Estimates, from a fitted model

# ML-estimated band gap [electron volts]; ML-estimated coefficient of thermal expansion [10⁻⁶/K]; ML-estimated average atomic volume [Å³/atom]; ML-estimated enthalpy of formation [eV/at.]
CuSiO₀.₂As₀.₈S = 1.95 8.4 18.4 -0.49
CsScSe₂ = 2.38 16.9 29 -1.84
Ce₅As₂Se₉Cl₃ = 1.70 14.3 26 -1.73
Ce₂EuSe₄ = 1.49 13.1 27 -2.24
Fe1.08S0.9Se0.1 = 0.59 16.8 15.8 -0.52
PbCa₁.₂Ba₀.₈O₄ = 2.29 11.7 15.2 -2.35
EuBi₀.₉Y₀.₁W₂O₉ = 3.69 7.1 13.8 -2.48
SrLaPO = 1.66 12.6 23 -2.48
In₀.₁₃Ga₀.₈₇P = 2.24 5.1 21 -0.49
Ca₁.₉₅Sr₀.₀₅FeClO₃ = 2.20 13.3 14.4 -2.67
BaPb(IO₃)₄ = 3.76 23.8 16.7 -0.88
Hg₃AsSe₄Cl = 2.15 21.5 26 -0.32
TiCo₀.₂₆Ni₀.₇₄O₃ = 2.30 9.7 10.2 -2.48
MgGeAsP = 1.85 4.6 23 -0.36
Ba₂CaCl₂O₂ = 5.21 19.1 23 -3.10
EuCd₃P₂.₉As₀.₁ = 1.20 12.1 23 -0.60
SiO1.94N0.06 = 7.96 10.7 13.3 -3.07
NaKZnS₂ = 3.46 24.7 23 -1.27
Rh₃AlO₆ = 2.07 6.8 10.1 -1.53
ZnIn2Se2.96Te1.04 = 1.72 9.1 28 -0.65
Cs2CdAu4S4 = 2.66 26.5 28 -0.62
Ba₀.₂Pb₀.₈F₂ = 5.62 24.7 17.4 -2.72
Ca2NiTeO6 = 3.68 11.2 11.5 -2.27
LaAlHgTe₄ = 1.28 12.3 33 -0.90
MnTl₄I₆ = 2.72 28.8 38 -0.69
Zn0.34Mg0.66O = 5.43 11.4 9.6 -2.67
Sn₃Li₂CoSe₈ = 1.03 15.0 25 -0.63
Ce₇.₉₉Sm₀.₀₁As₂S₁₅ = 2.11 12.8 24 -2.02
Pr₀.₃La₀.₇P = 0.49 10.3 27 -1.71
K₂BaCd₄Ge₂S₁₀ = 2.90 13.0 25 -1.02
AsPFe = 0.22 9.6 14.0 -0.40
KSb₀.₀₅Ta₀.₉₅O₃ = 3.50 7.3 12.8 -2.89